formula & space group & system & functional & remark & result \\
\hline
amorphous As$_{56}$P$_{23}$Se$_{21}$ & - & - & ML-r2SCAN with HSE06's shift & a learned potential made the glass; this method failed a lab check & predicted Tauc gap 0.98 eV \\
trigonal Mg$_6$Zr$_2$C & P-3m1, trigonal & - & ML-DFT-r2SCAN & - & predicted band gap 0.00 eV \\
MgSr2TiO5 & Immm & - & ML-DFT-HSE06 & - & electronic permittivity 3.96 \\
tetragonal Si$_5$S$_4$ (110) surface & I4/m, tetragonal & - & ML-DFT-r2SCAN & - & adsorption energy of H by r2SCAN 0.02 eV \\
ZnH4C4O4 & C2/c & (101) surface, from the bulk band edges & ML-DFT-HSE06 & - & ionization energy 8.39 eV \\
cubic Ir & Fm-3m, cubic & dilute Mn solute & ML-DFT-r2SCAN & - & heat of solution from its element -0.92 eV \\
CaMn3Tc4O12 & Im-3 & - & ML-r2SCAN+U+rVV10 & - & predicted band gap 0.67 eV \\
tetragonal TlPdMgHgSe$_4$ (100) surface & I-4, tetragonal & - & ML-DFT-r2SCAN & - & surface energy 0.29 J/m2 \\